Estimates, from a fitted model

ML-estimated Debye characteristic temperature [kelvin]:
I4/mmm BaSc<sub>2</sub>Ru<sub>2</sub>, 210
Rb<sub>6</sub>HgSe<sub>4</sub>, 130
SrRhAs, 240
TaIr2P2, 300
DyTiO<sub>3</sub>, 460
Nb<sub>0.96</sub>Mo<sub>0.04</sub>, 270
LuCo6Ge6, 460
SrTm<sub>2</sub>Cu<sub>2</sub>As<sub>4</sub>, 260
YCoSb, 310
Cu0.225Li0.075TaS2, 270
HfInO<sub>2</sub>, 280
Im-3m BiRuO, 290
LaMn<sub>4</sub>P<sub>12</sub>, 640
AgCoSn, 270
Zn<sub>3</sub>Si<sub>0.27</sub>P<sub>0.73</sub>, 310
R-3m Ce<sub>0.8</sub>Y<sub>0.2</sub>, 140
Rh<sub>0.1</sub>Ir<sub>0.9</sub>Ru<sub>2</sub>, 480
CaCuSn, 290
Rb<sub>4</sub>HgAs<sub>2</sub>, 130
Pt2NdPd5, 270
CsP, 140
Li<sub>0.24</sub>Au<sub>0.06</sub>TaS<sub>2</sub>, 260
Ir<sub>0.7735</sub>Hf<sub>0.1365</sub>S<sub>2</sub>, 340
P4/mmm Pd5SbP, 230
Ni<sub>2</sub>HgP<sub>2</sub>, 250
Al3NiHo, 410
BaNiSe<sub>2</sub>, 240
DyInCu<sub>4</sub>, 310
BaBe<sub>13</sub>, 830
Nb<sub>2</sub>Pd, 310
P-43n K<sub>7</sub>PdN<sub>4</sub>, 240
Pnma NdBeSi, 430